Surrogate-model predictions

monoclinic HfO2, complex of Al at a Hf site and a Co interstitial by ML-predicted HSE06 (remark: shallow levels aren't counted) → thermodynamic +2/+1 level above the valence band 1.77 eV